These calculated values have been blurred a little, so none is exact

According to approximate HSE06, Ge replacing a Si atom next to Ti on the Si site in β-Si3N4 has a position of the 0/-1 level above the VBM of 3.31 eV.

At the approximate HSE06 level, substitutional Y on the Hf site directly beside the F-on-O substitution in o-HfO2 (space group Pca21) shows a binding energy (positive if they attract) (F_O(+1) + Y_Hf(0) → F_O–Y_Hf(+1)) of 0.43 eV.

At the approximate HSE06 level, a nearest-neighbor pair of a V_O vacancy and lanthanum in place of one zirconium atom in monoclinic ZrO2 shows a binding energy (positive if they attract) (La_Zr(-1) + v_O(0) → La_Zr–v_O(-1)) of -0.47 eV.

According to approximate HSE06, Te on the As site paired with a missing As atom in cubic AlAs (remark: Te_As–v_As can rearrange into a lower defect) has a binding energy (positive if they attract) (Te_As(+1) + v_As(-1) → Te_As–v_As(0)) of 1.03 eV.

At the approximate HSE06 level, the Si vacancy directly beside P on the Ge sublattice in zinc-blende SiGe (space group F-43m) (an ordered alloy) shows a E_B (neutral) of 1.74 eV.

According to approximate HSE06, a nearest-neighbor pair of Ga on the Hf site and substitutional Al on the Zr sublattice in Hf0.5Zr0.5O2 in hafnia's polar orthorhombic form, with Hf and Zr in alternate (001) planes has a complex binding energy, Al_Zr(-1) + Ga_Hf(-1) → Al_Zr–Ga_Hf(-2) of 0.61 eV.

According to approximate r2SCAN, migration of interstitial ruthenium in TiO2 (space group P42/mnm) (rutile, charge +4, unpaired electrons: 2) (remark: r2SCAN's barrier changed by -0.53 eV from the smaller supercell to the larger, so it may not be converged in the cell's size) has an activation energy for migration (within the (0 0 1) plane) of 1.82 eV.

At the approximate HSE06 level, the O monovacancy immediately neighbouring one N atom in place of a host O atom in rutile SnO2 (space group P42/mnm) (remark: N_O–v_O(+6) may not be converged; the host may rearrange around N_O–v_O(+6); N_O(+4) may not be converged; the host may rearrange around N_O(+4)) shows a binding energy (attraction positive) for N_O(+4) + v_O(+2) → N_O–v_O(+6) of -2.3 eV.

According to approximate r2SCAN, migration of interstitial Co in ZnTe (space group F-43m) (zinc-blende, charge +1, unpaired electrons: 2) (remark: The search reached its limit of time before it had tried every likely hop, so a lower path is likelier than usual) has a migration barrier (in all three dimensions) of 0.54 eV.

According to approximate HSE06, W on In's site next to interstitial H in InGaZnO4 (space group P2/m) (an ordered alloy) has an association energy for W_In(+2) + H_i(+1) → W_In–H_i(+3) of -0.63 eV.

At the approximate HSE06 level, substitutional Na on the Zn site next to the Na_Zn substitutional defect in zinc-blende ZnS (space group F-43m) shows a pair binding energy (Na_Zn(-1) + Na_Zn(-1) + 2 h⁺ → Na_Zn–Na_Zn(0)) of 1.64 eV.

According to approximate HSE06, a vacant Ga site immediately neighbouring one Mn atom in place of a host Ga atom in wurtzite GaN (space group P63mc) has a transition level above valence band (-2/-3) of 2.58 eV.

According to approximate HSE06, one Sc atom in place of a host Al atom immediately neighbouring a vacant Al site in wurtzite AlN (space group P63mc) (remark: Sc_Al–v_Al can rearrange into a lower defect) has a transition level above valence band (+1/0) of 0.65 eV.

At the approximate HSE06 level, a single N atom replacing O directly beside the O vacancy in bixbyite In2O3 shows a complex binding energy with E_F at mid-gap of 0.19 eV.

At the approximate HSE06 level, Cl on C's site next to Mg on Si's site in 4H-SiC (space group P63mc) shows a binding energy (positive if they attract) (Fermi level at mid-gap) of 4.26 eV.

According to approximate r2SCAN, the +4 state of interstitial C atoms in Sc2O3 (bixbyite) has a hopping barrier for long-range diffusion (in all three dimensions) of 1.67 eV.

According to approximate HSE06, the Be_B-Si_As pair in cubic BAs (space group F-43m) has a 0/-1 ionization level above the VBM of 0 eV.

At the approximate HSE06 level, the 1NN complex of substitutional Bi on the Ge site with a single In atom replacing Ge in germanium shows a binding energy for Bi_Ge(+1) + In_Ge(-1) → Bi_Ge–In_Ge(0) of 0.37 eV.

At the approximate HSE06 level, the -1 state of the interstitial F atom in WSe2 (space group P63/mmc) (bulk 2H) (remark: r2SCAN's barrier changed by -0.10 eV from the smaller supercell to the larger, so it may not be converged in the cell's size) shows an activation energy for migration (within the (0 0 1) plane) of 1.32 eV.

At the approximate HSE06 level, a P atom occupying a Si site next to the Zr vacancy in zircon, ZrSiO4 (remark: the host may rearrange around P_Si–v_Zr(+1); P_Si–v_Zr can rearrange into a lower defect) shows an energy of the +1/-1 transition above the valence band top of 1.39 eV.

According to approximate HSE06, interstitial hydrogen beside a missing nitrogen atom in BN (space group F-43m) (remark: the atom fills the vacancy; v_N–H_i can rearrange into a lower defect; v_N can rearrange into a lower defect) has an association energy for v_N(+1) + H_i(+1) → v_N–H_i(+2) of 3.43 eV.

According to approximate HSE06, an extra, interstitial O atom beside In in place of one Ga atom in β-Ga2O3 has a 0/-2 level relative to the VBM of 2.75 eV.

According to approximate HSE06, the K interstitial next to the Mg-on-Si substitution in α-quartz SiO2 has a binding energy associated with Mg_Si(-2) + K_i(+1) → Mg_Si–K_i(-1) of 2.48 eV.

At the approximate HSE06 level, Si(Ga) diffusing via V(Ga) with charge -2 in zinc-blende GaAs shows a kinetic barrier to long-range diffusion (in all three dimensions) of 2.4 eV.